Zr3Cu2F (P4/mmm); ML-r2SCAN meta-GGA; reflectance at the dip minimum: 43.9 %
GaHfTaO6 (P-1); ML-r2SCAN meta-GGA; phonon contribution to the Helmholtz free energy (T = 50 K): 69.8 meV atom⁻¹
CsBeIrF9 (P-43n); ML-r2SCAN meta-GGA; first-moment Debye temperature: 631 K
CaCoMgSb2 (P4/mmm); ML-r2SCAN meta-GGA; elastic stiffness C44: 21.6 GPa
Sc3Ti4AlN8 (R-3m); ML-r2SCAN meta-GGA; absorptive part of the interband relative permittivity at 3 eV: 3.91
Ni6Ga (R-3m); ML-r2SCAN meta-GGA; R at λ = 633 nm: 65.7 %
Y3NbO6 (R-3m), at 300 kelvin; ML-r2SCAN+U; median heat-carrier lifetime: 12.1 ps
Sr4Ag3Pd (Pmm2); ML-r2SCAN meta-GGA; R at λ = 450 nm: 52.1 %
Cs3GaH6 (Cmc21); ML-r2SCAN shifted to the HSE06 gap; estimated excess of the optical onset over the energy gap: 0.175 eV
Tl2GeO2S3 (P1); ML-r2SCAN meta-GGA; elastic stiffness C13: 14 GPa
HfFe3Sb2As2 (P3m1); ML-r2SCAN meta-GGA; estimated band gap in the presence of spin-orbit coupling: 0.00 eV
Sr2MgPd3Si4 (P-4m2); ML-r2SCAN meta-GGA; ρλ along the most favorable axis: 11.0 ×10⁻¹⁶ Ω m²